Estimated by a model fitted to DFT

At the ML-predicted r2SCAN+rVV10 level, Mo3Si(100) on Ca2ZnN2(001) (remark: this method failed a lab check: work of separation) shows a work of separation W_sep of 2.47 J m-2.
At the ML-predicted r2SCAN+rVV10 level, SrTl(100) on fcc Co(100) shows a work of separation W_sep of 2.25 J m-2.
At the ML-predicted r2SCAN+rVV10 level, Rb2Se(111) on cubic ZrO2(111) shows a work of separation W_sep of 0.22 J m-2.
According to ML-predicted r2SCAN+rVV10, Cr3C2(101) on Mo2B(211) has a work of separation W_sep of 5.32 J m-2.
According to ML-predicted r2SCAN+rVV10, NiSi2(111) on TlSbTe2(0001) (remark: this method failed a lab check: work of separation) has a work of separation W_sep of 0.46 J m-2.
According to ML-predicted r2SCAN+rVV10, a La(111)/SiO2(100) (rutile structure) stack (remark: this method failed a lab check: a work of adhesion's change between two substrates) has a work of separation W_sep of 0.91 J m-2.
At the ML-predicted r2SCAN+rVV10 level, NbC(100) on AlGaN2(010) [wurtzite (10-10)] (remark: this method failed a lab check: work of separation) shows a work of separation W_sep of 1.55 J m-2.
According to ML-predicted r2SCAN+rVV10, YbIn(100) on SrHg(100) has a work of separation W_sep of 1.73 J m-2.